Surrogate-model predictions for real and hypothetical materials (not first-principles results):

K2Ga2Sn2HgTe4Se4 (P-1) | ML-r2SCAN and PBEsol+U | high-frequency dielectric constant 7.52
Er5Ga3 on α-Ga2O3(0001) | ML-r2SCAN with HSE06 band edges (remark: this method failed a lab check; 4f levels left out) | barrier height Φ_Bn -0.12 eV
O₈Sn₃Sr₂ (C2/m), (31-1) surface | ML-r2SCAN | E_surf 0.89 J m-2
GaN (P63mc), interstitial H | an ML model of the study of a defect (r2SCAN, against HSE06's band edges) (remark: further charges may be stable) | defect formation energy at mid-gap under the most favorable growth conditions 1.99 eV
InₓGa₁₋ₓSb (x = 0.125)/In₀.₃₁₂₅Al₀.₆₈₇₅As₀.₅₆₂₅Sb₀.₄₃₇₅ heterojunction grown on InAs(110) | ML-HSE06 with spin–orbit coupling (remark: this method failed a lab check) | conduction band offset of In₀.₃₁₂₅Al₀.₆₈₇₅As₀.₅₆₂₅Sb₀.₄₃₇₅ with respect to In₀.₁₂₅Ga₀.₈₇₅Sb 0.06 eV
Sn₁₃Y (Fm-3c) | ML-r2SCAN (remark: without LO-TO splitting) | highest Γ-point phonon frequency 179 1/cm
C₂ThTi (Pnma), (101) surface | ML-r2SCAN | E_surf 1.68 J m-2
Ca₄Cd₃HgP₄Se₂ (Pc) | ML-r2SCAN | ion-clamped dielectric constant (r²SCAN) 8.4